ScB12/GaN (10-10) | ML-r2SCAN | interface energy 1.77 J/m²